ML estimates (not calculations).

compound; symmetry; system; functional; remark; result
monolayer MoSSe (Se side down) on RuAl(110); -; -; ML-r²SCAN+rVV10 with HSE06 band edges; this method failed a lab check; barrier height ΦBn 0.92 eV
amorphous Zr0.9Zn0.1O1.9 on Si; -; -; ML-r²SCAN with hybrid band edges; "a learned potential made the glass; this method failed a lab check"; ΔEc (Zr0.9Zn0.1O1.9 minus Si) 1.13 eV
amorphous Si77B18Ni5 oxide; -; -; ML-r²SCAN+rVV10; a learned potential made the glass; modulus of elasticity 56 GPa
As; No. 166; dilute-limit Sc incorporation; ML-r²SCAN+rVV10; -; solution energy referenced to the solute's elemental chemical potential -1.26 eV